{"formula": "amorphous Si0.94Ca0.06O0.833N0.738", "xc": "ML-r²SCAN with HSE06's shift", "remark": "a learned potential made the glass; this method failed a lab check", "predicted Tauc gap [eV]": 5.15}
{"formula": "amorphous 81HfO2·19Nb2O5", "xc": "ML-r²SCAN with HSE06's shift", "remark": "a learned potential made the glass; this method failed a lab check", "predicted Tauc gap [eV]": 4.34}
{"formula": "amorphous Si0.82Mg0.18O0.317N1.002", "xc": "ML-r²SCAN with HSE06's shift", "remark": "a learned potential made the glass; this method failed a lab check", "predicted Tauc gap [eV]": 4.78}
{"formula": "amorphous 43.9Ta2O5·56.1HfO2", "xc": "ML-r²SCAN with HSE06's shift", "remark": "a learned potential made the glass; this method failed a lab check", "predicted Tauc gap [eV]": 4.77}
{"formula": "amorphous Hf57Y27P16 oxide", "xc": "ML-r²SCAN with HSE06's shift", "remark": "a learned potential made the glass; this method failed a lab check", "predicted Tauc gap [eV]": 5.70}
{"formula": "amorphous Hf0.67Zr0.33O1.172N0.552", "xc": "ML-r²SCAN with HSE06's shift", "remark": "a learned potential made the glass; this method failed a lab check", "predicted Tauc gap [eV]": 3.45}
{"formula": "amorphous Ge10Sb14Se49S27", "xc": "ML-r²SCAN with HSE06's shift", "remark": "a learned potential made the glass; this method failed a lab check", "predicted Tauc gap [eV]": 1.64}
{"formula": "amorphous Ge7As8Te85", "xc": "ML-r²SCAN with HSE06's shift", "remark": "a learned potential made the glass; this method failed a lab check", "predicted Tauc gap [eV]": 0.55}
{"formula": "amorphous 81.1Ta2O5·7.5La2O3·11.3SiO2", "xc": "ML-r²SCAN with HSE06's shift", "remark": "a learned potential made the glass; this method failed a lab check", "predicted Tauc gap [eV]": 4.73}
{"formula": "amorphous In8Sn12Se80", "xc": "ML-r²SCAN with HSE06's shift", "remark": "a learned potential made the glass; this method failed a lab check", "predicted Tauc gap [eV]": 1.20}
{"formula": "amorphous Sr54Nb21Hf19Sc6 oxide", "xc": "ML-r²SCAN with HSE06's shift", "remark": "a learned potential made the glass; this method failed a lab check", "predicted Tauc gap [eV]": 4.77}
{"formula": "amorphous La32Ba26B24Si18 oxynitride with 50% N", "xc": "ML-r²SCAN with HSE06's shift", "remark": "a learned potential made the glass; this method failed a lab check", "predicted Tauc gap [eV]": 3.36}